Source of all values: a machine-learned model estimating the named method's output, not calculations or measurements. Some random noise has been added.

The predicted segregation energy (energy change on moving the dopant from inside the semiconductor to its most stable interface site) for CuAl on Si(001) with Be occupying one Si site at the interface (remark: an idealized interface), using ML-estimated r2SCAN, is -1.2 eV.
The ML-estimated r2SCAN value of the work of separation after relaxation for Re(0001) bonded to Hf-ended SrHfO3(010) (orthorhombic perovskite structure) with a sheet density of 2.0e14 O atoms per cm² in between (remark: not checked against measurements) is 0.9 J/m2.
[ML-estimated HSE06] The pairwise binding energy for interstitial S adjacent to the V_O defect in anatase TiO2 (remark: all defects neutral) is 4.92 eV.
Going by ML-estimated HSE06, the full dissociation energy (cost of separating the cluster into a vacancy and individual dopants, all neutral) for the vacancy-dopant cluster Se2MgV in germanium should be about 5.8 eV.
Property: work of separation (relaxed, with the impurity staying on whichever surface gives the lower energy); system: the Au(001)/rhombohedral MoB2-type MoB2(10-14) junction incorporating a sheet density of 8.6e14 N atoms per cm² (remark: not checked against measurements); ML-estimated r2SCAN value: about 0.78 J/m2.
Checked the ML-estimated HSE06 binding energy (neutral pair relative to its separate neutral parts, positive if bound) for silicon containing interstitial Cu and Ni on the Si sublattice as nearest neighbours and got 2.0 eV.
ML-estimated HSE06 predicts the binding energy for θ-Al2O3 containing a single Zn interstitial and substitutional Br on the O site as nearest neighbours (remark: all defects neutral) to be -2.15 eV.
For the VSi2/SiGe(001) heterointerface hosting one Nb atom in an interstitial position (remark: an idealized interface), the minimum segregation energy (interface minus semiconductor interior, at the most favourable site) expected from ML-estimated r2SCAN is -2.89 eV.
The ML-estimated r2SCAN+rVV10 prediction for the interfacial work of separation (both surfaces relaxed, impurity retained by the one that binds it more strongly) of Cd(0001) on ZrO2(100) (polar orthorhombic hafnia structure) with Zr impurities at 1.2e15 cm⁻² between them (remark: this method failed a lab check: a work of adhesion's change between two substrates) is about 2.2 J/m2.
Density functional theory with ML-estimated r2SCAN puts the segregation energy (negative when the best interface site is more stable than a site inside the semiconductor) for Li at an interstitial site located at the Ge(001)/CaGe boundary (remark: an idealized interface) at -0.36 eV.
ML-estimated r2SCAN | substitutional Be on the Si site at the junction of Pd and Si(110) (remark: an idealized interface) | energy of segregation (dopant at the optimal interface site minus dopant in the semiconductor) | -2.0 eV
As for the S interstitial bound to a cluster of four Si substituted next to a vacancy in Ge (Fd-3m), the interstitial trapping energy (energy before capture minus energy after, neutral charge states throughout) with ML-estimated HSE06 comes out at about 3.6 eV.
Estimated minimum segregation energy (interface minus semiconductor interior, at the most favourable site) for one As atom in place of a host Si atom at the buried interface of Be-covered Si(110) (remark: an idealized interface) (ML-estimated r2SCAN): -1.4 eV.
For reference, the ML-estimated r2SCAN+rVV10 interfacial work of separation (both surfaces relaxed, impurity retained by the one that binds it more strongly) for a layer of Ca(111) on a substrate of TaN-ended ε-Fe2N-type Ta2N(-12-11) with C at an areal density of 4.9 nm^-2 sandwiched between them (remark: this method has passed no lab check, and failed one on pairs that react) is 2.8 J/m2.
System: the interface between W(110) and Ta-ended tungsten carbide-type TaN(10-12) containing H at a coverage of 1/4 ML (remark: not checked against measurements); functional: ML-estimated r2SCAN; relaxed work of adhesion: 3.9 J/m².
For the defect in silicon made by adding an interstitial O atom to a cluster of one P substituted next to a vacancy, ML-estimated HSE06 gives the trapping energy (energy released when the neutral cluster binds one more neutral interstitial) as about 2.46 eV.
The ML-estimated r2SCAN data give the relaxed work of separation (cost per unit area of detaching the film, with the impurity on the more favourable face) for Mg(0001)/rock salt-type TiN(001) with a sheet density of 4.1e14 O atoms per cm² between film and substrate (remark: not checked against measurements) as 1.2 J/m².
